Task: estimate the ML-r²SCAN+rVV10 result for NaCa3Gd4Ti3Ta4NbO28 (space group P2/m).
Answer: ε_s 77

Task: estimate the ML-PBEsol+U result for K5Na10Nb3O18 (space group Pm).
Answer: ε_s 10.7

Task: estimate the ML-r²SCAN+U, with HSE06's ε∞ result for Li8NiO6 (space group #185).
Answer: ε_s 8.2

Q: What does ML-r²SCAN give for Ca2As2O7 (space group #15)?
A: The ε_s is 8.8.